formula; functional; remark; interfacial work of separation [J/m^2]
film of Au(111) [Fm3̄m] on KCl(100) [Fm3̄m]; ML-r²SCAN+rVV10; this method failed a lab check; 0.38
Fm-3m HfB12(100) on Fm-3m Au(100); ML-r²SCAN+rVV10; this method failed a lab check; 2.59
Fm-3m NiSi2(111) on F-43m GaP(111)A, fit 2; ML-r²SCAN+rVV10; this method failed a lab check; 1.80
Fd-3m Gd2Ti2O7(110) on I4/mmm Ba2ZrS4(001); ML-r²SCAN+rVV10; this method failed a lab check; 0.75
film of Cu₂CdSnTe₄(001) [I4̄2m] on BaTiO₃(100) [P4mm]; ML-r²SCAN+rVV10; this method failed a lab check; 0.60
film of TbAs(100) [Fm3̄m] on SnO₂(100) [P4₂/mnm]; ML-r²SCAN+rVV10; this method failed a lab check; 1.13
film of AgCd₂GaS₄(100) [Pmn2₁] on BeSiN₂(010) [Pna2₁]; ML-r²SCAN+rVV10; this method failed a lab check; 1.00
film of ScAs(100) [Fm3̄m] on CaI₂(0001) [P3̄m1]; ML-r²SCAN+rVV10; this method failed a lab check; 0.26
Cmcm HfSi2(010) on I4/mmm Ca4P2O(001); ML-r²SCAN+rVV10; this method failed a lab check; 1.36
film of ZnS(100) [F4̄3m] on Ba₂ZrO₄(110) [I4/mmm], lattice match 2; ML-r²SCAN+rVV10; this method failed a lab check; 1.10
film of Ni₃Se₂(101̄1) [R32] on MoS₂(0001) [P6₃/mmc]; ML-r²SCAN+rVV10; this method failed a lab check; 0.39
film of NiO(100) [Fm3̄m] on Y₂SiO₅(101̄) [C2/c]; ML-r²SCAN+rVV10; this method failed a lab check; 1.04